Surrogate-model predictions

hexagonal AuSn(10-11)/cubic RuAl(100) interface
functional: ML-predicted r2SCAN+rVV10
work of separation: 3.9 J/m²

TiSi2(111) (C49 structure) covered by Y(0001)
functional: ML-predicted r2SCAN+rVV10
remark: this method has passed no lab check, and failed one on pairs that react
work of separation: 3.1 J/m²